Predictions of a model fitted to DFT (not simulated directly)

With ML-r2SCAN, we obtain for Mg2V2O7 in R3m a clamped-ion permittivity ε_∞ computed with the r2SCAN functional of 3.80.
With ML-HSE06, we obtain for Fr2Te in Fm-3m an ε_∞ of 3.74.
Calculations on F2Li4O in R-3m, No. 166 with ML-HSE06 yield an ε_∞ of 2.21.
With ML-HSE06, on the structure from r2SCAN+U, we obtain for Cd2O8Zr3 in C2/m, No. 12 an ε_∞ of 3.93.
Calculations on Pa2O5 in C2/c with ML-r2SCAN yield an ε_∞ of 5.10.
Calculations on Al15Mg24N32Sb in P1, No. 1 with ML-r2SCAN yield a clamped-ion permittivity ε_∞ computed with the r2SCAN functional of 4.70.
With ML-r2SCAN, we obtain for BaCuMoO6Sr in P2_1/c, No. 14 an ε_∞ of 5.56.
With ML-r2SCAN, we obtain for HgS4Tl2 in Fd-3m, No. 227 a clamped-ion permittivity ε_∞ computed with the r2SCAN functional of 10.4.
Calculations on Ni2V2O7 in P21/c with ML-HSE06 yield an ε_∞ of 4.43.
Calculations on Bi2O9Sr4 in I4/mmm, No. 139 with ML-r2SCANh yield an ε_∞ of 3.95.
With ML-r2SCAN, we obtain for Ag3As2CrIn4S4Se2 in P1, No. 1 a clamped-ion permittivity ε_∞ computed with the r2SCAN functional of 9.0.
Calculations on AsMg2SbZn in P3m1, No. 156 with ML-HSEsol yield an ε_∞ of 12.1.
Calculations on InSb4ScSr3 in Pmn2_1, No. 31 with ML-HSE06+D3 yield an ε_∞ of 9.6.
Calculations on LaNaTe4 in P4/nbm, No. 125 with ML-r2SCAN and r2SCAN+rVV10 yield an ε_∞ of 9.4.
With ML-HSE06, we obtain for BaSbNbO6 in P312 an ε_∞ of 3.48.
Calculations on LiNaSi2 in C2/c, No. 15 with ML-HSE06 yield an ε_∞ of 8.7.
Calculations on Fe2GdNdO6 in P2_1/m, No. 11 with ML-HSE06, on the structure from r2SCAN yield an ion-clamped dielectric constant from the HSE06 hybrid functional of 5.17.
With ML-r2SCAN, we obtain for GdMg5NaO12Sr5 in P2_1/m, No. 11 a clamped-ion permittivity ε_∞ computed with the r2SCAN functional of 3.42.
With ML-HSE06, on the structure from r2SCAN, we obtain for GdO3Sb in Amm2, No. 38 an ion-clamped dielectric constant from the HSE06 hybrid functional of 4.11.
Calculations on CaHgO10P2Tl2 in Pmn2_1, No. 31 with ML-HSE06 yield an ε_∞ of 3.62.
Calculations on O9Sc4Sr3 in R3, No. 146 with ML-r2SCAN yield a clamped-ion permittivity ε_∞ computed with the r2SCAN functional of 4.10.
Calculations on HgIn4MnS8 in Cm, No. 8 with ML-r2SCAN+rVV10 and PBEsol+U yield an ε_∞ of 7.31.
Calculations on Ag3Cu4Mn2O12P3 in P2/c, No. 13 with ML-HSE06 yield an ε_∞ of 3.85.
Calculations on B4Be2GeO28Ra8Si5 in P2, No. 3 with ML-r2SCAN yield an ε_∞ of 3.02.
With ML-r2SCAN, we obtain for Al2Cd2S5 in P-3m1, No. 164 an ε_∞ of 5.31.
Calculations on Cd8Mg8O15S in P1, No. 1 with ML-r2SCAN yield a clamped-ion permittivity ε_∞ computed with the r2SCAN functional of 4.07.
With ML-r2SCAN and r2SCAN+rVV10, we obtain for Sc2Se6Te3Y4 in Ama2, No. 40 an ε_∞ of 7.76.
With ML-HSE06, we obtain for CuF6PdSr in P312, No. 149 an ε_∞ of 2.33.
Calculations on Sr2NiF7 in P21/c with ML-r2SCAN+U and HSE06 yield an ε_∞ of 2.51.
With ML-HSE06, we obtain for FrPd2F5 in Imma an ε_∞ of 2.89.
Calculations on BeC2Li2Si in I-42d, No. 122 with ML-r2SCAN yield an ε_∞ of 7.04.
With ML-HSE06, we obtain for BaYTlO4 in P21/c an ε_∞ of 4.27.